Estimates for ideal, clean interfaces

Within estimated r²SCAN+rVV10, Li₂CN₂(101) (I4/mmm) covered by Ta₂Ni(110) (I4/mcm) (remark: this method failed a lab check: work of separation) is found to have an ideal work of separation of 1.3 J/m^2.